Surrogate-model predictions

Pt₃Sn(111) on NiSi(111)
functional: ML-estimated r2SCAN+rVV10
remark: this method has passed no lab check, and failed one on pairs that react
work of separation W_sep: 3.1 J/m²

Zr(101̄0) grown on LaSF(001)
functional: ML-estimated r2SCAN+rVV10
remark: this method failed a lab check: work of separation
work of separation W_sep: 1.8 J/m²

CuPd(110) on WB(110)
functional: ML-estimated r2SCAN+rVV10
remark: this method has passed no lab check, and failed one on pairs that react
work of separation W_sep: 3.5 J/m²

Ni(111) grown on Hf₂S(101̄0)
functional: ML-estimated r2SCAN+rVV10
work of separation W_sep: 3.2 J/m²

NiSi(001) grown on PtAs₂(110)
functional: ML-estimated r2SCAN+rVV10
remark: this method failed a lab check: work of separation
work of separation W_sep: 2.5 J/m²

Fd-3m La2Zr2O7(110) on R-3m Bi2Se3(0001)
functional: ML-estimated r2SCAN+rVV10
work of separation W_sep: 0.3 J/m²

RbI(100) grown on ZnGa₂Te₄(100)
functional: ML-estimated r2SCAN+rVV10
work of separation W_sep: 0.1 J/m²

P4/nmm BaHfN2(001) on P4/nmm CaHCl(001)
functional: ML-estimated r2SCAN+rVV10
work of separation W_sep: 0.3 J/m²

HfH₂(112) grown on Ti₂AlN(101̄0)
functional: ML-estimated r2SCAN+rVV10
work of separation W_sep: 1.6 J/m²

VH₂(110) grown on BeTe(110)
functional: ML-estimated r2SCAN+rVV10
remark: this method failed a lab check: work of separation
work of separation W_sep: 1.2 J/m²

P63/mcm Zr5Si3(0001) on Pnma PtSi(101)
functional: ML-estimated r2SCAN+rVV10
work of separation W_sep: 3.6 J/m²

Ni₃P(100) grown on ThOSe(001)
functional: ML-estimated r2SCAN+rVV10
remark: this method failed a lab check: work of separation
work of separation W_sep: 1.2 J/m²

Pnma LaAsTe(001) on P63mc KSnAs(10-10)
functional: ML-estimated r2SCAN+rVV10
work of separation W_sep: 0.7 J/m²

F-43m AlAs(110) on Pm-3m BaZrO3(110)
functional: ML-estimated r2SCAN+rVV10
work of separation W_sep: 1.7 J/m²

VB(010) grown on Pd₂Si(101̄0)
functional: ML-estimated r2SCAN+rVV10
work of separation W_sep: 4.1 J/m²

Au(110) grown on RbSmS₂(0001)
functional: ML-estimated r2SCAN+rVV10
remark: this method failed a lab check: work of separation
work of separation W_sep: 0.4 J/m²

I41/amd Mo2N(101) on Fm-3m TaN(100)
functional: ML-estimated r2SCAN+rVV10
work of separation W_sep: 4 J/m²

I4/mcm Fe2B(101) on Pm-3m SrTl(100)
functional: ML-estimated r2SCAN+rVV10
work of separation W_sep: 2.3 J/m²

NdB₆(111) grown on WN(0001)
functional: ML-estimated r2SCAN+rVV10
work of separation W_sep: 4.8 J/m²

Cu₂SnTe₃(010) grown on MgH₂(110)
functional: ML-estimated r2SCAN+rVV10
remark: this method failed a lab check: work of separation
work of separation W_sep: 0.4 J/m²

Pnma SrZrO3(010) on Fm-3m Mg2Sn(111)
functional: ML-estimated r2SCAN+rVV10
work of separation W_sep: 1.2 J/m²

LaVO₄(010) grown on rhombohedral BaTiO₃(112̄0)
functional: ML-estimated r2SCAN+rVV10
work of separation W_sep: 1.6 J/m²

Pb(111) on N-ended TaN(0001) (tungsten carbide structure)
functional: ML-estimated r2SCAN+rVV10
remark: this method has passed no lab check, and failed one on pairs that react
work of separation W_sep: 1.6 J/m²

Ru₇B₃(0001) grown on CaI₂(0001)
functional: ML-estimated r2SCAN+rVV10
remark: this method failed a lab check: work of separation
work of separation W_sep: 0.6 J/m²